These calculated values have been blurred a little, so none is exact.

The predicted Schottky barrier to the conduction band for a film of ZrGa2 on O-terminated diamond(111) (remark: this method failed its lab check), using approximate r2SCAN with HSE06 band edges, is 4.75 eV.
Going by approximate r2SCAN with hybrid band edges, the electron tunneling barrier for Hf0.9Si0.1O1.45N0.36 on a SiGe substrate (remark: a learned potential made the glass; this method failed its lab check) should be about 1.7 eV.
The approximate r2SCAN+rVV10 with HSE06 band edges prediction for the Schottky barrier to the conduction band of a TaN(10-10) (P-62m)/rhombohedral TlBiS2(01-12) stack (remark: this method failed a lab check: a barrier's change between two metals on one substrate) is about -0.41 eV.
The Schottky barrier to the conduction band obtained with approximate r2SCAN with HSE06 band edges for a film of Rh2Si on CdTe(001) (remark: this method failed a lab check: a barrier's change between two contacts on one III–V crystal; this method failed a lab check: a barrier's change between two nitrides or other such compounds on Si or Ge) is 0.7 eV.
